This document contains no calculations or measurements, only machine-learned estimates of what each named method would give. Some random noise has been added.

Note that the surrogate r2SCAN relaxed interfacial work of separation for Cu(111) on TiSi-ended Ti5Si3(0001) (Mn5Si3 structure) with Zr at a coverage of 0.56 ML between them (remark: not checked against measurements) is 2.7 J/m².
In surrogate r2SCAN, the relaxed interfacial work of separation associated with Ag(111) on rutile-type OsO2(101) with Mn at a coverage of 1/4 ML trapped beneath the film (remark: not checked against measurements) is 1.0 J/m2.
System: Al(111) on MoO2(010) (tugarinovite structure) with 11.2 O atoms per square nanometre between them (remark: not checked against measurements); functional: surrogate r2SCAN; relaxed separation work: 1.7 J/m².
The value we adopt for the surrogate r2SCAN+rVV10 relaxed film-substrate work of separation of matlockite-type LaOBr(001) coated with Sb(0001), with 2.9 atoms of O per square nanometre at the boundary (remark: this method failed a lab check: a work of adhesion's change between two substrates) is 0.25 J/m2.
We consider the Sr(111)/Ta2C(01-11) (anti-CdI2 structure) interface with Ti at 0.56 monolayer coverage (remark: not checked against measurements), for which the surrogate r2SCAN relaxed work of separation is 1.6 J/m².
As for the interface between In(101) and Al-ended aluminium diboride-type AlB2(0001) containing S at a coverage of 0.86 ML (remark: this method has passed no lab check, and failed one on pairs that react), the relaxed work of separation (impurity left on the energetically preferred surface) with surrogate r2SCAN+rVV10 comes out at 0.5 J/m².
For a film of Co(0001) on X2 oxyorthosilicate-type Y2SiO5(-111) with 2.6e14 atoms/cm² of H at the interface (remark: this method failed a lab check: a work of adhesion's change between two substrates), surrogate r2SCAN+rVV10 gives the interfacial work of separation (both surfaces relaxed, impurity retained by the one that binds it more strongly) as 1.17 J/m2.
The short answer is that the surrogate r2SCAN+rVV10 work of separation (relaxed separated slabs minus the joined interface, per unit area, with the impurity on its preferred side) for the W(110)/LaPO4(010) (monazite structure) interface after the addition of 9.3 Cl atoms per square nanometre (remark: this method failed a lab check: a work of adhesion's change between two substrates) is 0.4 J/m².
The film-substrate work of separation (including relaxation, with the impurity remaining on the surface where it is more stable) for the Ag(001)/Ti-ended 211 MAX-type Ti2SC(0001) stack with 4.4e14 H atoms per square centimetre between the layers (remark: not checked against measurements), according to surrogate r2SCAN, is 2.28 J/m2.
